# Properties predicted by machine learning

When Cd9GaFeSi3O18 in C2/m is calculated with ML-DD-r²SCANH, the estimated band gap is 3.49 eV.